{"compound": "MnTa2NbS6", "space_group": "P-43m", "method": "ML-r²SCAN", "universal anisotropy factor AU": 0.6}
{"compound": "RbAlO2", "space_group": "I-42d", "method": "ML-r²SCAN", "universal anisotropy factor AU": 0.9}
{"compound": "Nd3Ga3NiAs6Pt2", "space_group": "Pmm2", "method": "ML-r²SCAN", "universal anisotropy factor AU": 0.26}
{"compound": "Y5GaS5", "space_group": "C2/m", "method": "ML-r²SCAN+rVV10", "universal anisotropy factor AU": 0.6}
{"compound": "ScPdRuAl", "space_group": "P4mm", "method": "ML-r²SCAN", "universal anisotropy factor AU": 0.11}
{"compound": "Sr2Pd3PtGa4", "space_group": "P-4m2", "method": "ML-r²SCAN", "universal anisotropy factor AU": 3}
{"compound": "Cu2Sn3O8", "space_group": "C2/m", "method": "ML-r²SCAN", "universal anisotropy factor AU": 1.5}
{"compound": "Pd8PtAl2", "space_group": "C2/m", "method": "ML-r²SCAN", "universal anisotropy factor AU": 1.4}
{"compound": "CuZn2TeO6", "space_group": "C2/c", "method": "ML-r²SCAN", "universal anisotropy factor AU": 1.5}
{"compound": "Pd7Te2", "space_group": "P21/c", "method": "ML-r²SCAN", "universal anisotropy factor AU": 0.9}
{"compound": "Hf5In3Au12O3", "space_group": "P4/nmm", "method": "ML-r²SCAN", "universal anisotropy factor AU": 1.3}
{"compound": "Cr2SiO", "space_group": "R3m", "method": "ML-r²SCAN", "universal anisotropy factor AU": 0.7}
{"compound": "BaRh2Zn", "space_group": "P4/mmm", "method": "ML-r²SCAN", "universal anisotropy factor AU": 2.4}
{"compound": "LaOs5Ga2", "space_group": "I4/mmm", "method": "ML-r²SCAN", "universal anisotropy factor AU": 0.8}
{"compound": "Sr9Fe2N8", "space_group": "C2/m", "method": "ML-r²SCAN", "universal anisotropy factor AU": 0.5}
{"compound": "SrTa2F12", "space_group": "C2", "method": "ML-r²SCAN+rVV10", "universal anisotropy factor AU": 4}